Values estimated by a neural network (not first-principles results):

crystal & method & remark & threshold shift [V] \\
\hline
amorphous SiO2/HfO2 with an oxide layer of 75% Mo and 25% B & ML-r²SCAN & a learned potential made the glass; this method failed a lab check; the HfO2 is largely crystalline & -0.229 \\
a-SiO$_2$/(Eu,Sr)O$_x$/a-HfO$_2$ (Eu:Sr = 50:50 in the interlayer) & ML-r²SCAN & a learned potential made the glass; this method failed a lab check; the HfO2 is largely crystalline & -0.844 \\
a-SiO$_2$/(Be,V)O$_x$/a-HfO$_2$ (Be:V = 75:25 in the interlayer) & ML-r²SCAN & a learned potential made the glass; this method failed a lab check; the HfO2 is largely crystalline & 0.089 \\
a-SiO$_2$/(B,Ti)O$_x$/a-HfO$_2$ (B:Ti = 50:50 in the interlayer) & ML-r²SCAN & a learned potential made the glass; this method failed a lab check; the HfO2 is largely crystalline & -0.112 \\
a-SiO$_2$/(Be,Sn)O$_x$/a-HfO$_2$ (Be:Sn = 50:50 in the interlayer) & ML-r²SCAN & a learned potential made the glass; this method failed a lab check; the HfO2 is largely crystalline & 0.024 \\
amorphous SiO2/HfO2 with an oxide layer of 75% Gd and 25% La & ML-r²SCAN & a learned potential made the glass; this method failed a lab check; the HfO2 is largely crystalline & -0.506 \\
amorphous SiO2/HfO2 with an oxide layer of 75% Ti and 25% Al & ML-r²SCAN & a learned potential made the glass; this method failed a lab check; the HfO2 is largely crystalline & 0.006 \\
amorphous SiO$_2$/HfO$_2$ with a dipole layer of Ac oxide & ML-r²SCAN & a learned potential made the glass; this method failed a lab check; the HfO2 is largely crystalline & -0.599 \\
a-SiO$_2$/(Rb,Tb)O$_x$/a-HfO$_2$ (Rb:Tb = 50:50 in the interlayer) & ML-r²SCAN & a learned potential made the glass; this method failed a lab check; the HfO2 is largely crystalline & -1.210 \\
a-SiO$_2$/(Cs,Ca)O$_x$/a-HfO$_2$ (Cs:Ca = 75:25 in the interlayer) & ML-r²SCAN & a learned potential made the glass; this method failed a lab check; the HfO2 is largely crystalline & -1.981 \\
a-SiO$_2$/(Pm,Mo)O$_x$/a-HfO$_2$ (Pm:Mo = 75:25 in the interlayer) & ML-r²SCAN & a learned potential made the glass; this method failed a lab check; the HfO2 is largely crystalline & -0.423 \\
amorphous SiO2/HfO2 with an oxide layer of 50% Rb and 50% Sr, at 10.9×10¹⁴ cations/cm² & ML-r²SCAN & a learned potential made the glass; this method failed a lab check; the HfO2 is largely crystalline & -1.766 \\
amorphous SiO2/HfO2 with an oxide layer of Sn & ML-r²SCAN & a learned potential made the glass; this method failed a lab check; the HfO2 is largely crystalline & -0.016 \\
amorphous SiO2/HfO2 with an oxide layer of 75% Nd and 25% V & ML-r²SCAN & a learned potential made the glass; this method failed a lab check; the HfO2 is largely crystalline & -0.436 \\
a-SiO$_2$/(Ho,Dy)O$_x$/a-HfO$_2$ (Ho:Dy = 75:25 in the interlayer) & ML-r²SCAN & a learned potential made the glass; this method failed a lab check; the HfO2 is largely crystalline & -0.352 \\
a-SiO$_2$/(Zr,Tl)O$_x$/a-HfO$_2$ (Zr:Tl = 75:25 in the interlayer) & ML-r²SCAN & a learned potential made the glass; this method failed a lab check; the HfO2 is largely crystalline & -0.354 \\
amorphous SiO$_2$/HfO$_2$ with a dipole layer of Pa oxide & ML-r²SCAN & a learned potential made the glass; this method failed a lab check; the HfO2 is largely crystalline & -0.213 \\
amorphous SiO2/HfO2 with an oxide layer of 75% Dy and 25% Ti & ML-r²SCAN & a learned potential made the glass; this method failed a lab check; the HfO2 is largely crystalline & -0.279 \\
amorphous SiO2/HfO2 with an oxide layer of Ta, at 3.6×10¹⁴ cations/cm² & ML-r²SCAN & a learned potential made the glass; this method failed a lab check; the HfO2 is largely crystalline & -0.220 \\
a-SiO$_2$/(Ac,Nb)O$_x$/a-HfO$_2$ (Ac:Nb = 50:50 in the interlayer) & ML-r²SCAN & a learned potential made the glass; this method failed a lab check; the HfO2 is largely crystalline & -0.388 \\
amorphous SiO2/HfO2 with an oxide layer of 50% Th and 50% Ti & ML-r²SCAN & a learned potential made the glass; this method failed a lab check; the HfO2 is largely crystalline & -0.218 \\
a-SiO$_2$/(P,U)O$_x$/a-HfO$_2$ (P:U = 75:25 in the interlayer) & ML-r²SCAN & a learned potential made the glass; this method failed a lab check; the HfO2 is largely crystalline & -0.533 \\
amorphous SiO2/HfO2 with an oxide layer of 50% Tl and 50% Ti & ML-r²SCAN & a learned potential made the glass; this method failed a lab check; the HfO2 is largely crystalline & -0.644 \\
a-SiO$_2$/(Be,Nb)O$_x$/a-HfO$_2$ (Be:Nb = 75:25 in the interlayer) & ML-r²SCAN & a learned potential made the glass; this method failed a lab check; the HfO2 is largely crystalline & 0.086 \\
amorphous SiO2/HfO2 with an oxide layer of 50% Ga and 50% Ca & ML-r²SCAN & a learned potential made the glass; this method failed a lab check; the HfO2 is largely crystalline & -0.451 \\
a-SiO$_2$/(Ge,Pa)O$_x$/a-HfO$_2$ (Ge:Pa = 50:50 in the interlayer) & ML-r²SCAN & a learned potential made the glass; this method failed a lab check; the HfO2 is largely crystalline & -0.181 \\
amorphous SiO2/HfO2 with an oxide layer of 75% Ti and 25% Te & ML-r²SCAN & a learned potential made the glass; this method failed a lab check; the HfO2 is largely crystalline & -0.370 \\
amorphous SiO2/HfO2 with an oxide layer of 50% La and 50% Nb, at 10.9×10¹⁴ cations/cm² & ML-r²SCAN & a learned potential made the glass; this method failed a lab check; the HfO2 is largely crystalline & -0.374 \\
amorphous SiO2/HfO2 with an oxide layer of 75% Li and 25% W & ML-r²SCAN & a learned potential made the glass; this method failed a lab check; the HfO2 is largely crystalline & -0.804 \\
a-SiO$_2$/(Li,Ti)O$_x$/a-HfO$_2$ (Li:Ti = 75:25 in the interlayer) & ML-r²SCAN & a learned potential made the glass; this method failed a lab check; the HfO2 is largely crystalline & -0.780 \\
a-SiO$_2$/(Ca,Hg)O$_x$/a-HfO$_2$ (Ca:Hg = 50:50 in the interlayer) & ML-r²SCAN & a learned potential made the glass; this method failed a lab check; the HfO2 is largely crystalline & -0.910 \\
amorphous SiO$_2$/HfO$_2$ gate stack with 10.9×10¹⁴ cations/cm² in its 50% Ag–50% Lu oxide dipole layer & ML-r²SCAN & a learned potential made the glass; this method failed a lab check; the HfO2 is largely crystalline & -0.804 \\